a-SiO$_{2}$/a-HfO$_{2}$ interface with Mg–Po oxide interlayer (cation ratio 75:25) | ML-r2SCAN (remark: a learned potential made the glass; this method failed a lab check; the HfO2 is largely crystalline) | threshold shift: -0.640 V
Lu$_{3}$Tc/Al$_{2}$O$_{3}$ interface | ML-r2SCAN (remark: a learned potential made the glass) | unrelaxed work of separation: 3.54 J/m²
CaMg$_{2}$RuH$_{8}$ (space group P$\bar{3}$m1, No. 164) | ML-r2SCAN | static permittivity: 13.4
a-SiO$_{2}$/a-HfO$_{2}$ interface with La–Be oxide interlayer (cation ratio 75:25) | ML-r2SCAN (remark: a learned potential made the glass; this method failed a lab check; the HfO2 is largely crystalline) | threshold shift: -0.515 V
AlAs$_{1-x}$Sb$_{x}$ (x = 0.9375)/In$_{x}$Al$_{1-x}$As (x = 0.8125) interface on InAs(001) | ML-HSE06 + SOC (remark: this method failed a lab check) | electron barrier from the first layer into the second: -1.13 eV
amorphous La50Co31Sr13Si6 oxynitride with 29% N | ML-r2SCAN+rVV10 (remark: a learned potential made the glass) | Young's modulus: 74 GPa
Bi$_{2}$O$_{3}$($\bar{1}$01) (bismite type) with an Au(111) overlayer | ML-r2SCAN+rVV10 (remark: this method failed a lab check) | work of separation: 0.64 J/m²
RbLaSe$_{2}$(10$\bar{1}$4) (R$\bar{3}$m) covered by Pr(0001) (P6$_{3}$/mmc) | ML-r2SCAN+rVV10 with HSE06 band edges (remark: this method failed a lab check; 4f levels left out) | electron barrier: 0.30 eV
Ba$_{4}$ZrN$_{4}$ (space group P$\bar{1}$, No. 2) | ML-r2SCAN (remark: without LO-TO splitting) | top optical phonon: 643 cm⁻¹
La$_{2}$BeZnS$_{5}$ (space group Cmc2$_{1}$, No. 36) | ML-r2SCAN | energy of formation: -1.82 eV per atom
KNb0.5Sb0.5O3/LaScO3 on Ba0.5Sr0.5TiO3(001) | an ML model of a dielectric-dependent hybrid + SOC (remark: this method failed a lab check) | hole barrier from the first layer into the second: -0.48 eV
Hg$_{0.25}$Mg$_{0.75}$S$_{0.0625}$Se$_{0.9375}$/In$_{0.5}$Al$_{0.4375}$Ga$_{0.0625}$P$_{0.8125}$Sb$_{0.1875}$ interface on Zn$_{0.1875}$Mg$_{0.8125}$Se(110) | ML-HSE06 + SOC (remark: this method failed a lab check) | electron barrier from the first layer into the second: 0.43 eV